Approximate values from a learned model for known or invented materials

iron aluminum silicide Fe₃Al₂Si₄ in Cmcm | ML-r2SCAN, quasi-harmonic to first order | mean linear thermal expansion coefficient at 300 K from r2SCAN: 8.5 ppm/K
intermetallic BaCa₄Ag₂Sn₆ in Pmc2₁ | ML-r²SCAN | E_form: -0.62 eV atom⁻¹
LaPt4Ga in Cmmm | ML-r²SCAN | predicted band gap E_g: 0.00 eV
rhodium tin boride Rh₆Sn₅B₂ in P6̄2m | ML-r²SCAN | plasma frequency ω_p: 3.34 eV
VIr3 on Cd2SeTe(001) | ML-r²SCAN | energy per unit interface area: 1.48 J/m²
As₂MnNi₇Te₂(116) in I4/mmm | ML-RPBE | RPBE ΔE_ads(*N): 0.75 eV
Ag₃ErGa₃PS₇ in P1̄, sulfur-site chlorine | ML-HSE06 (remark: further charges may be stable; 4f levels left out) | transition level ε(−/0) measured from the VBM: 1.64 eV
potassium niobium molybdenum selenide KNbMo₂Se₆ in Immm | ML-r2SCAN+rVV10 | modulus of rigidity (G): 23.9 GPa